ML-DFT (r2SCAN) predicts that a HfSi/amorphous SiO2 gate stack (remark: a learned potential made the glass; this method failed a lab check) has an eWF of 3.87 eV.
ML-DFT (r2SCAN) gives HfW on amorphous ZrO2 (remark: a learned potential made the glass; this method failed a lab check) an eWF of 3.72 eV.
ML-DFT (r2SCAN) predicts that an AuMo/amorphous HfO2 gate stack, interfacial oxygen 4.5 nm⁻² (remark: a learned potential made the glass; this method failed a lab check) has an eWF of 5.00 eV.
ML-DFT (r2SCAN) predicts that a Ti3Sb/amorphous SiO2 gate stack (remark: a learned potential made the glass; this method failed a lab check) has an eWF of 4.01 eV.
ML-DFT (r2SCAN) predicts that AlTa on amorphous HfO2 (remark: a learned potential made the glass; this method failed a lab check) has an eWF of 3.58 eV.
ML-DFT (r2SCAN) gives a crystalline TiN/amorphous HfSiO4 gate stack (remark: a learned potential made the glass; this method failed a lab check) an eWF of 3.93 eV.
ML-DFT (r2SCAN) gives a GaHf/amorphous SiO2 gate stack (remark: a learned potential made the glass; this method failed a lab check) an eWF of 4.11 eV.
ML-DFT (r2SCAN) predicts that a CoTl/amorphous ZrO2 gate stack (remark: a learned potential made the glass; this method failed a lab check) has an eWF of 4.01 eV.